These calculated values have been blurred a little, so none is exact.

For Tl in place of Ge or Si at the interface of Ge on Si0.25Ge0.75(001) (1.59×10¹⁴ per cm²) (remark: the alloy is an ordered stand-in), the approximate r2SCAN segregation energy E<sub>seg</sub> from the Si<sub>0.25</sub>Ge<sub>0.75</sub> interior is -0.09 eV.
Approximate r2SCAN puts the rigid work of separation for HfZn on amorphous HfO2 (remark: a learned potential made the glass) at 3.26 J/m^2.
Approximate HSE06 | substitutional P on Ge or Si sites at the Si<sub>0.5</sub>Ge<sub>0.5</sub>/Si(001) interface (1.69×10¹⁴ cm⁻²) (remark: the alloy is an ordered stand-in) | ΔE<sub>seg</sub> (bulk Si → interface) | about 0.00 eV
We report the approximate HSE06 ε(+/2+) − E<sub>v</sub> for O on F's site next to Y on Ca's site in CaF2 (Fm-3m) (remark: the host may rearrange around O_F–Y_Ca(+2)) as about 1.36 eV.
The short answer is that the approximate HSE06 E<sub>bind</sub> (neutral defects, positive = bound) for N incorporated on the Te sublattice next to Cl incorporated on the Te sublattice in cubic zinc telluride is 2.84 eV.
This section concerns H at an interstitial site next to a vacant O site in zircon (ZrSiO<sub>4</sub>), whose E<sub>bind</sub> (Va<sub>O</sub><sup>0</sup> + H<sub>i</sub><sup>-</sup> -> (Va<sub>O</sub>–H<sub>i</sub>)<sup>-</sup>, positive = bound) in approximate PBE0 is 0.26 eV.
Within the approximate r2SCAN approximation, the partitioning energy (bulk Ge minus bulk Si) for O as an interstitial at the interface of Ge on Si(001) (1.69×10¹⁴ per cm²) (remark: a nearly equal site gives another shift) takes the value about 1.5 eV.
Within approximate HSE06, the segregation energy E<sub>seg</sub> from the In<sub>0.5</sub>Al<sub>0.5</sub>As interior for an interfacial B impurity occupying the Al, Ga or In site in the In<sub>0.5</sub>Al<sub>0.5</sub>As-on-In<sub>0.5</sub>Ga<sub>0.5</sub>As(001) heterostructure (1.44×10¹⁴ cm⁻²) comes to -0.1 eV.
The table lists the approximate r2SCAN E<sub>bind</sub> (Ga<sub>In</sub><sup>0</sup> + N<sub>O</sub><sup>0</sup> -> (Ga<sub>In</sub>–N<sub>O</sub>)<sup>0</sup>, positive = bound) for N incorporated on the O sublattice next to Ga incorporated on the In sublattice in bixbyite indium oxide (No. 206) as about 0.44 eV.
The value we adopt for the approximate HSE06 metastable E<sub>c</sub> − ε(−/0) of H at an interstitial site next to P incorporated on the Si sublattice in beta-silicon nitride is 0.75 eV.
Evaluating the ΔE for solute transfer (bulk In<sub>0.5</sub>Ga<sub>0.5</sub>As → bulk In<sub>0.5</sub>Al<sub>0.5</sub>As) for the fluorine interstitial at the interface between In<sub>0.5</sub>Al<sub>0.5</sub>As and the In<sub>0.5</sub>Ga<sub>0.5</sub>As(001) substrate (1.44×10¹⁴ cm⁻²) with approximate HSE06 gives -0.52 eV.
Checked the approximate r2SCAN E<sub>seg</sub> at the most stable site for Pt with Ni in solid solution (400 K) and got 0.07 eV.
Our approximate r2SCAN (VASP, relaxed) estimate of the change in n-type Schottky barrier height for B_Si at the a-Ti<sub>0.50</sub>(Si,Ge)0.50/Si<sub>0.5</sub>Ge<sub>0.5</sub> contact (sample 3, plane 4, site 1, neighbours: 1 Ge, 3 Si) is about 0.85 eV.
